Surrogate-model predictions

{"compound": "TlInTe₂ (110) [I4/mcm]/GeO₂ (100) [P4₂/mnm] interface", "method": "surrogate r2SCAN+rVV10", "work of separation W_sep [J m-2]": 0.37}
{"compound": "BaZnO₂ (011̄2) [P3₁21]/Rh₂S₃ (100) [Pbcn] interface", "method": "surrogate r2SCAN+rVV10", "work of separation W_sep [J m-2]": 1.17}
{"compound": "Nb₃Au (111) [Pm3̄n]/La (111) [Fm3̄m] interface", "method": "surrogate r2SCAN+rVV10", "work of separation W_sep [J m-2]": 2.94}
{"compound": "Fm-3m BaF2(110) on Fd-3m La2Hf2O7(110)", "method": "surrogate r2SCAN+rVV10", "work of separation W_sep [J m-2]": 0.69}
{"compound": "BaNbO₃ (100) [Pm3̄m]/W (110) [Im3̄m] interface", "method": "surrogate r2SCAN+rVV10", "work of separation W_sep [J m-2]": 2.53}
{"compound": "Ge₂Sb₂Te₅ (0001) [P3̄m1]/SnS₂ (0001) [P3̄m1] interface", "method": "surrogate r2SCAN+rVV10", "work of separation W_sep [J m-2]": 0.25}
{"compound": "Ni (110) [Fm3̄m]/Sb₂Se₃ (100) [Pnma] interface", "method": "surrogate r2SCAN+rVV10", "remark": "this method failed a lab check: work of separation", "work of separation W_sep [J m-2]": 2.08}
{"compound": "TlBiS₂ (101̄4) [R3̄m]/Ga₂O₃ (100) [C2/m] interface", "method": "surrogate r2SCAN+rVV10", "work of separation W_sep [J m-2]": 0.56}
{"compound": "Au (100) [Fm3̄m]/CuInTe₂ (103) [I4̄2d] interface", "method": "surrogate r2SCAN+rVV10", "remark": "this method failed a lab check: work of separation", "work of separation W_sep [J m-2]": 1.35}
{"compound": "Ag (100) [Fm3̄m]/CsPbBr₃ (100) [Pm3̄m] interface", "method": "surrogate r2SCAN+rVV10", "remark": "this method failed a lab check: work of separation", "work of separation W_sep [J m-2]": 0.65}
{"compound": "Pd₃S (001) [Cmcm]/HgI₂ (001) [P4₂/nmc] interface", "method": "surrogate r2SCAN+rVV10", "remark": "this method failed a lab check: work of separation", "work of separation W_sep [J m-2]": 1.23}
{"compound": "TaAs₂ (201̄) [C2/m]/Hf₂Si (001) [I4/mcm] interface", "method": "surrogate r2SCAN+rVV10", "work of separation W_sep [J m-2]": 3.73}
{"compound": "Th (100) [Fm3̄m]/MgAu (110) [Pm3̄m] interface", "method": "surrogate r2SCAN+rVV10", "work of separation W_sep [J m-2]": 2.17}
{"compound": "FePt (101) [P4/mmm]/ZnGeN₂ (010) [Pna2₁] interface", "method": "surrogate r2SCAN+rVV10", "remark": "this method failed a lab check: work of separation", "work of separation W_sep [J m-2]": 1.92}
{"compound": "La(001) on NbO(110) (niobium monoxide structure)", "method": "surrogate r2SCAN+rVV10", "remark": "this method has passed no lab check, and failed one on pairs that react", "work of separation W_sep [J m-2]": 3.03}
{"compound": "P63/mmc MnSb(10-10) on Pm-3n Mo3Ge(100)", "method": "surrogate r2SCAN+rVV10", "work of separation W_sep [J m-2]": 2.89}